A machine-learned model estimated all of the following values to approximate the stated functional; they are not calculations or measurements. Some random noise has been added.

The ML-predicted r2SCAN+rVV10 functional places the relaxed work of separation (cost per unit area of detaching the film, with the impurity on the more favourable face) for Ga-ended Ti2GaC(0001) (211 MAX structure) coated with Pt(111), with 1.2e15 atoms/cm² of O at the boundary (remark: this method has passed no lab check, and failed one on pairs that react) at 0.9 J/m².
Note on Pt(111) on SnO2(101) (rutile structure) with 0.18 ML of F where the two meet (remark: this method failed a lab check: a work of adhesion's change between two substrates): relaxed interfacial work of separation with ML-predicted r2SCAN+rVV10 is 1.9 J/m2.
Estimated defect-pair binding energy (all species neutral, positive for attraction) for silicon containing the Zn interstitial and a single N atom replacing Si as nearest neighbours (ML-predicted HSE06): 3.0 eV.
For an extra Fe atom between lattice sites at an interface site in the Sb (arsenic type)/Si(110) stack (remark: an idealized interface), the segregation energy per dopant atom expected from ML-predicted r2SCAN is 0.1 eV.
